Update: ErZrTaO6 ML-estimated static permittivity is 30.
Update: TiAl1.57Cd0.4 ML-estimated shear modulus is 66 GPa.
Update: TlH5C6Cl2O6 [P21/c] ML-estimated volume per atom is 12.54 Å³.
Update: AgBiRb2Br6 ML-estimated band gap is 2.17 eV.
Update: CuCCl6 ML-estimated bulk modulus K is 10.8 GPa.
Update: Si0.03H0.97N ML-estimated formation energy is 0.13 eV/atom.
Update: orthorhombic CuLi2F4 [Cmce] ML-estimated volume per atom is 9.73 Å³.
Update: Ir2SnZr ML-estimated Debye temperature is 110 K.
Update: MgNi2In ML-estimated Debye temperature is 347 K.
Update: Na2KAsS4 ML-estimated melting temperature T_m is 1029 K.
Update: Mg3Cu5 ML-estimated elastic constant c11 is 159 GPa.
Update: HgCr3N ML-estimated resistivity is 420 microhm-centimetres.